Machine-learning estimates, not calculations

quartz-type GeO2, Cu_Ge-F_O complex | ML-predicted HSE06 | binding energy (positive if they attract) (Cu_Ge(0) + F_O(+1) → Cu_Ge–F_O(+1)) 1.33 eV
wurtzite GaN, nearest-neighbor pair of Mo replacing a Ga atom and a La atom occupying a Ga site | surrogate HSE06 | binding energy of the complex formed via La_Ga(0) + Mo_Ga(+2) → La_Ga–Mo_Ga(+2) 0.25 eV
θ-Al2O3 in C2/m, S on O's site next to Ti on Al's site | ML-predicted HSE06 | energy released by the reaction S_O(+2) + Ti_Al(+1) → S_O–Ti_Al(+3) -0.97 eV
monoclinic HfO2 in P21/c, B_Hf substitutional defect paired with C occupying one O site at nearest-neighbour distance | ML-predicted HSE06 | defect-pair binding energy for B_Hf(-1) + C_O(+2) → B_Hf–C_O(+1) 3.84 eV
4H-SiC in P63mc, interstitial K directly beside a single Al atom replacing Si | surrogate HSE06 | pair binding energy for a Fermi level at mid-gap 0.66 eV
bixbyite In2O3, Hf on the In site beside As on the O site | estimated HSE06 | binding energy with pair and constituents neutral 1.08 eV
cubic Y2O3, Na_Y-S_O complex | ML-HSE06 | stabilization energy of the pair in Na_Y(-2) + S_O(+2) → Na_Y–S_O(0) 2.11 eV
zinc-blende SiGe, nitrogen replacing a silicon atom beside gallium in place of one silicon atom, an ordered alloy | ML-HSE06 | binding energy (positive if they attract) (between neutral defects) 0.87 eV
monoclinic Ga2O3, N_O-Be_i pair | surrogate HSE06 | neutral binding energy 3.13 eV
anatase TiO2, first-neighbour pair formed by the Zr_Ti substitutional defect and substitutional F on the O site | ML-HSE06 | binding energy for F_O(+1) + Zr_Ti(0) → F_O–Zr_Ti(+1) -0.09 eV
zinc-blende InP, F_P substitution next to a Sn_In substitution | estimated HSE06 | energy released by the reaction F_P(+2) + Sn_In(+1) → F_P–Sn_In(+3) -0.7 eV
m-ZrO2, nearest-neighbor pair of a Be interstitial and an Al atom occupying a Zr site | estimated HSE06 | pair binding energy (Al_Zr(-1) + Be_i(+2) → Al_Zr–Be_i(+1)) 1.36 eV
B1 MgO, Se substituting for O next to an extra, interstitial Li atom | estimated HSE06 | energy gain upon Se_O(0) + Li_i(+1) → Se_O–Li_i(+1) 0.16 eV
α-quartz SiO2, Se_O-O_i complex | estimated HSE06 | reaction energy gain for Se_O(+1) + O_i(0) → Se_O–O_i(+1) 3.21 eV
ceria (CeO2), Sr occupying one Ce site adjacent to the Be-on-Ce substitution | ML-estimated HSE06 | energy lowering upon pairing, Be_Ce(0) + Sr_Ce(-2) → Be_Ce–Sr_Ce(-2) 0.89 eV
wurtzite ZnO, 1NN complex of a single Hf atom replacing Zn with the Mg-on-Zn substitution | ML-estimated HSE06 | binding energy (positive if they attract) (Hf_Zn(+2) + Mg_Zn(0) → Hf_Zn–Mg_Zn(+2)) 0.02 eV
zircon-type ZrSiO4, single La atom replacing Si and one F atom in place of a host O atom on neighbouring sites | ML-HSE06 | pair binding energy (F_O(+1) + La_Si(+2) → F_O–La_Si(+3)) 0.42 eV
β-Si3N4 in P63/m, P substituting for Si next to Sc in place of one Si atom | ML-HSE06 | binding energy (positive if they attract) (P_Si(-3) + Sc_Si(-1) → P_Si–Sc_Si(-4)) -0.98 eV
diamond-cubic Ge, complex of a Co_Ge substitution and a Cu_i interstitial | surrogate HSE06 | fixed-charge binding energy for Co_Ge(0) + Cu_i(+1) → Co_Ge–Cu_i(+1) 0.36 eV
rutile SnO2 in P42/mnm, Sc substituting for Sn with the Mo-on-Sn substitution as its nearest neighbour | surrogate HSE06 | binding energy (positive if they attract) (between neutral defects) 2.6 eV
zinc-blende AlAs, nearest-neighbor pair of Si substituting for Al and Ca replacing an Al atom | ML-HSE06 | energy lowering upon pairing, Ca_Al(0) + Si_Al(+1) → Ca_Al–Si_Al(+1) 0.25 eV
ZB GaAs, S on As's site next to interstitial N | ML-HSE06 | fixed-charge binding energy for S_As(+1) + N_i(0) → S_As–N_i(+1) 0.24 eV
bulk 2H-WS2, complex of a Ta atom occupying a W site and a Li interstitial | ML-HSE06 | charge-conserving binding energy for Ta_W(-1) + Li_i(+1) → Ta_W–Li_i(0) 0.47 eV
fluorite CaF2, complex of Al in place of one Ca atom and Li on the Ca site | ML-estimated HSE06 | complex binding energy for total charge +2 0.25 eV